Surrogate-model predictions

cuprite Cu2O, Ga on the Cu site paired with interstitial Fe / ML-predicted HSE06 / energy lowering upon pairing, Ga_Cu(0) + Fe_i(0) → Ga_Cu–Fe_i(0) 0.12 eV
2H-WSe2 (P63/mmc), Sc-on-W substitution as a nearest neighbour of the Mo_W substitutional defect / ML-predicted HSE06 (remark: shallow levels aren't counted) / E(+1/0) − E_VBM 0.02 eV
silicon, zinc replacing a silicon atom paired with a sodium atom at an interstitial site / estimated HSE06 (remark: shallow levels aren't counted) / 0/-1 charge-state transition energy above the VBM 0.26 eV
Hf0.5Zr0.5O2 in hafnia's polar orthorhombic form, with Hf and Zr in alternate (001) planes, Na_Zr-W_Hf pair / ML-predicted HSE06 / binding energy (attraction positive) for Na_Zr(-3) + W_Hf(-2) → Na_Zr–W_Hf(-5) -0.58 eV
4H-SiC, Na on the C site next to interstitial F / ML-predicted HSE06 (remark: shallow levels aren't counted) / +3/+2 thermodynamic level (from VBM) 0.16 eV
wurtzite ZnO (P63mc), C replacing a Zn atom next to a vacancy on the O site / surrogate HSE06 (remark: shallow levels aren't counted) / +4/+2 level relative to the VBM 1.17 eV
monoclinic ZrO2, Be on Zr's site next to interstitial Cl / ML-estimated HSE06 (remark: shallow levels aren't counted) / energy of the 0/-1 transition above the valence band top 1.61 eV
SnO2 (P42/mnm), Fe interstitial carrying total charge +4, rutile / ML-estimated r2SCAN / diffusion barrier 1.18 eV
bulk hexagonal BN, Zn at a site normally held by B and Si substituting for B on neighbouring sites / estimated HSE06 (remark: shallow levels aren't counted) / transition level above valence band (-1/-2) 4.47 eV
zinc-blende InP, Te-on-P substitution adjacent to a single C atom replacing In / ML-estimated HSE06 / binding energy (positive if they attract) (Fermi level at the conduction band's bottom) 1.2 eV
zinc-blende GaAs, Be_i defect directly beside the Sn-on-Ga substitution / ML-predicted HSE06 (remark: shallow levels aren't counted) / +3/+1 level relative to the VBM 0.57 eV
In0.5Ga0.5As, with In and Ga in alternate (001) planes (the real alloy is mostly random), complex of a N atom occupying an As site and Te substituting for As / estimated HSE06 / defect-pair binding energy for N_As(0) + Te_As(+1) → N_As–Te_As(+1) 0.1 eV
α-quartz SiO2, N_O-Sb_Si complex / ML-HSE06 (remark: shallow levels aren't counted) / +1/0 charge-state transition energy above the VBM 1.69 eV
zinc-blende AlAs (F-43m), Mo on the Al sublattice paired with the Fe_i defect at nearest-neighbour distance / ML-estimated HSE06 (remark: shallow levels aren't counted) / E(0/-1) − E_VBM 1.74 eV
alpha-Al2O3 (R-3c), vacancy left by a missing O atom adjacent to the B-on-Al substitution / ML-estimated HSE06 / binding energy for all-neutral constituents 0.44 eV
wurtzite GaN, Te on N's site next to interstitial H / ML-predicted HSE06 / complex binding energy with E_F at mid-gap -0.33 eV
monoclinic HfO2, complex of the Be_i defect and the Ta_Hf substitutional defect at nearest-neighbour separation / ML-predicted HSE06 / binding energy of the complex formed via Ta_Hf(-1) + Be_i(0) → Ta_Hf–Be_i(-1) 0.44 eV
bixbyite In2O3, Nb_In + V_In complex in the -1 charge state / surrogate r2SCAN / migration enthalpy 3.09 eV
wurtzite AlN, vacancy-assisted Ba on Al sites (with V_Al) with charge -4 / ML-predicted r2SCAN / energy barrier for diffusion (excluding formation) 3.09 eV
zinc-blende SiGe, substitutional Ga on the Ge site next to a single Sn atom replacing Ge, an ordered alloy / surrogate HSE06 / charge-neutral pair binding energy 0 eV
C, Zn on interstitial sites in charge state +2, diamond-cubic / ML-predicted r2SCAN / migration enthalpy 1.23 eV
quartz-type GeO2, P atom at an interstitial site with charge +1 / estimated r2SCAN / migration energy 1.35 eV
ZnTe (F-43m), C interstitial paired with an O_i interstitial / ML-predicted HSE06 / binding energy (positive if they attract) (C_i(0) + O_i(0) → C_i–O_i(0)) 0.7 eV
zinc-blende GaSb, +1 state of Ga-site Ag with an adjacent Ga vacancy / surrogate HSE06 / migration barrier 1.45 eV
beta-Ga2O3 (C2/m), P on Ga's site next to a vacancy of O / ML-HSE06 / charge-neutral pair binding energy 0.43 eV
MoS2 (P63/mmc), interstitial He atoms in charge state +2, bulk 2H / estimated HSE06 / kinetic barrier to long-range diffusion 0.98 eV
ZnSe (F-43m), diffusing Pd interstitials [0], zinc-blende / ML-r2SCAN / migration barrier 0.4 eV
wurtzite BeO, 0 state of the interstitial Pt atom / ML-r2SCAN / long-range migration barrier 1.04 eV
beta-Si3N4, interstitial K atom adjacent to substitutional N on the Si site / ML-predicted HSE06 (remark: shallow levels aren't counted) / ε(0/-1) − E_V 2.93 eV
zinc-blende GaP (F-43m), F_P-S_P pair / estimated HSE06 / binding energy associated with F_P(0) + S_P(+1) → F_P–S_P(+1) 0.57 eV
CaF2, interstitial Co atom carrying total charge 0, fluorite-type / ML-predicted r2SCAN / migration energy 0.75 eV
crystalline InGaZnO4, with Ga and Zn ordered in rows, nearest-neighbour pair of one Y atom in place of a host Ga atom and Mg substituting for Zn / ML-predicted HSE06 (remark: shallow levels aren't counted) / thermodynamic +1/0 level above the valence band 0.08 eV